Rough figures, taken from calculations and perturbed at random

According to approximate HSE06, a complex of Mg substituting for Al and a vacancy on the N sublattice at nearest-neighbour separation in 2H-AlN has a transition level below conduction band (0/-1) of 0.5 eV. At the approximate HSE06 level, a nearest-neighbor pair of a V_Ga vacancy and a Si_Ga substitution in α-GaN shows a charge transition level (-1/-2) below the conduction band minimum of 1.35 eV.